Estimates, from a fitted model

Columns: ML-estimated band gap [electron-volts]; ML-estimated Debye characteristic temperature [K]; ML-estimated high-frequency permittivity
K<sub>2</sub>FeGe<sub>2.99</sub>Si<sub>0.01</sub>Se<sub>8</sub>: 1.84 176 5.6
monoclinic Cu<sub>0.95</sub>Ba<sub>0.05</sub>H<sub>6</sub>C<sub>4</sub>O<sub>6</sub> (P2<sub>1</sub>/c, No. 14): 3.31 325 2.56
BaTb<sub>4</sub>S<sub>6</sub>O: 2.44 280 5.9
NiC<sub>2</sub>N<sub>2</sub>O<sub>2</sub>: 3.43 385 3.27
Cu<sub>6</sub>Sn<sub>6</sub>H<sub>12</sub>O<sub>24</sub>: 3.03 437 3.55
GeS<sub>0.6</sub>Se<sub>0.4</sub>: 1.39 245 11.9
Al2HgO4: 3.63 406 3.62
Li0.1Zn0.9Ge0.77Ga1.23N3: 3.12 597 4.99